Output of a DFT surrogate:

Task: estimate the ML-DFT-r2SCAN result for Na<sub>3</sub>O<sub>7</sub>Si<sub>2</sub>Y (P6<sub>3</sub>).
Answer: elastic constant (C33) 136 GPa

Q: What does ML-DFT-r2SCAN give for Ba2Rh6SnB (R-3m)?
A: The sunlight absorbed by an opaque piece is 40.2 %.

Q: What does ML-DFT-r2SCAN give for P<sub>2</sub>Pt<sub>7</sub>Sb<sub>2</sub>Zr (C2/m)?
A: The sunlight absorbed by an opaque piece is 40.2 %.

Task: estimate the ML-r²SCAN+rVV10 result for Ca2NiScSbO3 (P4/nmm).
Answer: cohesive energy 5.67 eV/atom

Task: estimate the ML-DFT-r2SCAN result for Co<sub>14</sub>In<sub>7</sub>Nd<sub>7</sub>PtSc<sub>3</sub> (Pmma).
Answer: unscreened plasma energy of free electrons 1.91 eV

Q: What does ML-DFT-r2SCAN give for Na3LuAs2 (P-3m1)?
A: The electron mass (along c) is 0.51 m_e.

Task: estimate the ML-DFT-r2SCAN result for LaMg<sub>2</sub>Ni<sub>9</sub> (R-3m).
Answer: lowest plasma frequency 2.81 eV

Q: What does ML-HSE06+SOC give for the interface of AlAs<sub>0.625</sub>P<sub>0.375</sub> with AlP<sub>0.9375</sub>Sb<sub>0.0625</sub> grown on GaP(001)?
A: The estimated first layer's gap is 1.75 eV.

Task: estimate the ML-DFT-r2SCAN result for Al<sub>2</sub>Au<sub>6</sub>Pd (C2/m).
Answer: interband ε2 (1.25 eV) 22.0

Q: What does ML-DFT-r2SCAN give for Tb6Al4Pt2Pb3 (R-3m)?
A: The least unscreened plasma energy over polarisations is 1.90 eV.

Task: estimate the ML-r²SCAN shifted to the HSE06 gap result for FH<sub>3</sub>O<sub>4</sub>PRb (Pbca).
Answer: direct absorption at 589 nm 0.0 per μm

Q: What does ML-DFT-r2SCAN give for LiHfSe(PSe4) (R3)?
A: The r2SCAN gap without the coupling is 1.49 eV.

Task: estimate the ML-DFT-r2SCAN result for Fe<sub>3</sub>InSb<sub>8</sub> (I4/mmm).
Answer: magnetisation 0.002 T

Task: estimate the ML-DFT-r2SCAN result for Ga<sub>2</sub>Na<sub>2</sub>O<sub>3</sub> (C2/m).
Answer: elastic constant (C11) 129 GPa

Q: What does ML-DFT-r2SCAN give for Fe<sub>2</sub>Ir<sub>3</sub>PtRh<sub>3</sub> (P3m1)?
A: The Debye temperature is 400 K.

Task: estimate the ML-DFT-r2SCAN result for YRuGaN (P4/nmm).
Answer: interband ε2 (1 eV) 22.7

Task: estimate the ML-r²SCAN+SOC result for Mo3WSe3S9 (P-1).
Answer: valence spin splitting 0.00 meV

Q: What does ML-DFT-r2SCAN give for Al<sub>2</sub>Fe<sub>10</sub>LiNiRu<sub>4</sub> (C2)?
A: The cohesive energy with spin-orbit coupling is 4.73 eV/atom.

Q: What does ML-DFT-r2SCAN give for S<sub>12</sub>Sb<sub>2</sub>Se<sub>2</sub>SnSr<sub>10</sub> (P-1)?
A: The estimated least direct gap is 1.47 eV.

Q: What does ML-r²SCAN+rVV10 give for IOPa (R-3m)?
A: The net magnetic moment is 0.001 μB per atom.

Task: estimate the ML-r²SCAN+rVV10 result for Au (001) in contact with orthorhombic perovskite-type LaScO<sub>3</sub> (100) (remark: this method failed a lab check).
Answer: work of adhesion (at most twice the metal's surface energy) 1.01 J/m²

Task: estimate the ML-r²SCAN with HSE06's shift result for amorphous Ta44La30Ti26 oxide (remark: a learned potential made the glass; this method failed a lab check).
Answer: refractive index at 633 nm 2.139

Task: estimate the ML-DFT-r2SCAN result for Ba2NiGe2Si (Fmmm).
Answer: interband ε2 (2 eV) 9.6

Task: estimate the ML-DFT-r2SCAN result for CNRuTa<sub>3</sub> (P-3m1).
Answer: reflectance (633 nm) 60.9 %